crystal  symmetry  method  total intensity of the IR-active modes [km/mol]
Lu2MgSe4  Fd-3m  ML-r2SCAN+rVV10 and r2SCAN  1920
CaLaCu2F11  P-1  ML-r2SCAN meta-GGA  4197
SeOF2  P21  ML-r2SCAN meta-GGA  1524
CaY2O4  Pnma  ML-r2SCAN meta-GGA  6076
NiCO4  P21  ML-r2SCAN+U and HSE06  4125
Ba2CaBi2  Cmc21  ML-r2SCAN meta-GGA  759
CaTi2GeO6  Amm2  ML-r2SCAN meta-GGA  11584
SrYCuS3  P21/m  ML-r2SCAN meta-GGA  2347
Ca4MnF10  R-3m  ML-r2SCAN+U and HSE06  4204
BaGe2O5  Cmce  ML-r2SCAN meta-GGA  5319
RbMgCl3  P4/mbm  ML-r2SCAN meta-GGA  1036
Ag3Bi5P6  I-43m  ML-r2SCAN meta-GGA  4306